Estimates, from a fitted model

Columns: ML-estimated Young's modulus [GPa]; ML-estimated heat of formation [eV/atom]; ML-estimated atomic volume [Å^3]; ML-estimated Debye temperature [K]; ML-estimated thermal conductivity [W/(m K)]
In0.88Sb1.12Te3 | 38.7 -0.24 31.5 154 0.53
Ne0.7Al0.3 | 13.8 -0.92 18.27 193 14.8
HfNbTaTiZrGe5 | 225 -0.67 17.10 363 10.8
Ta0.405Nb0.135Al0.16Fe0.3 | 252 -0.23 15.22 351 7.3
LiTlSi | 79 -0.07 20.3 270 4.71
Ti3Si0.6Ge0.4C2 | 321 -0.90 12.08 740 32.5
Ho3Si4Pd4 | 161 -1.01 17.36 322 10.3
Ca(AgO)2 | 77 -1.41 15.08 260 2.07